Surrogate-model predictions for real and hypothetical materials.

[ML-r²SCAN+rVV10] K4HfS4 (No. 2), 300 K: κ_lat without phonon-isotope scattering = 0.75 W/mK
[ML-HSE] Cs2Sr2SbAsO6 (No. 143): predicted VBM–CBM gap = 4.33 eV
[ML-r²SCAN+rVV10] ScGaTe2Se (No. 147): electron band mass = 0.67 m0
[ML-r²SCAN with HSE06's shift] glassy (CaO)0.795(Ta2O5)0.108(P2O5)0.096 (remark: a learned potential made the glass; this method failed a lab check): predicted Tauc optical gap = 5.40 eV
[ML-HSE] Ba2CeO4 (No. 189), Ba-on-Ce antisite defect (remark: further charges may be stable): trap level Et − Ev (1-/0) = 0.79 eV
[ML-r²SCAN] crystalline Al3Os on amorphous HfO2 (remark: a learned potential made the glass; this method failed a lab check): metal gate effective work function = 3.61 eV
[ML-r²SCAN] ScIrPd5 (No. 123), (102) facet: WF = 4.57 eV
[ML-HSE] Sr2(CN2)F2 (Cmce), (100) surface, from the bulk band edges: ionization energy = 5.44 eV
[ML-r²SCAN] GaW/a-HfO2, with 2 O/nm² at the interface (remark: a learned potential made the glass): W_sep (unrelaxed) = 1.84 J m-2
[ML-r²SCAN] amorphous Si85N15 oxynitride with 79% N (remark: a learned potential made the glass): static dielectric constant = 8.6
[ML-HSE] glassy (SiO2)0.734(Ta2O5)0.184(La2O3)0.082 (remark: a learned potential made the glass): predicted band gap Eg including band-tail states = 5.25 eV
[ML-r²SCAN] BaMgThTiO6 (Pc): rigidity modulus = 79 GPa
[ML-r²SCAN+D3] glassy Ga19Ge5As23Te40Se13 (at.%) (remark: a learned potential made the glass): formation energy per atom (ΔEf) = -0.12 eV per atom
[ML-r²SCAN+rVV10 with HSE06 band edges] SrS(100)/CsICl2(12-32): valence-band offset (SrS minus CsICl2) = 1.80 eV
[ML-r²SCAN with HSE06 band edges] NiZn on AlN(000-1) (remark: this method failed a lab check): electron injection barrier = 3.15 eV
[ML-r²SCAN+rVV10 with HSE06 band edges] K3Sb(0001)/HfS2(0001): valence-band offset (K3Sb minus HfS2) = 1.35 eV
[ML-r²SCAN] YBe/a-SiO2 (remark: a learned potential made the glass): W_sep (unrelaxed) = 3.04 J m-2
[ML-r²SCAN] Rb11H2Pb3Br13Cl2 (No. 62): optical permittivity ε_opt = 2.94
[ML-r²SCAN] ScNb3O6 (No. 148), (0001) facet: surface energy per unit area = 1.23 J m-2
[ML-r²SCAN+rVV10 with HSE06 band edges] P63/mmc PdTe(10-10) on Fd-3m Co3O4(100) (remark: this method failed a lab check): electron injection barrier = 1.26 eV
[ML-r²SCAN] Ba15Sr5InAg8Ir3 (No. 123): formation energy per atom = -0.20 eV per atom
[ML-r²SCAN] Ba11Mg6Sb3Pt3 (No. 3): free-carrier plasma frequency = 1.35 eV
[ML-HSE06 with spin–orbit coupling] interface of In0.875Ga0.125As0.3125P0.6875 with InSb0.25P0.75 on a (001) GaAs substrate (remark: this method failed a lab check): valence-band offset (In0.875Ga0.125As0.3125P0.6875 minus InP0.75Sb0.25) = -0.50 eV
[ML-r²SCAN+rVV10] ZrN(100) deposited on GeAsSe(001) (remark: this method failed a lab check): W_sep = 1.10 J m-2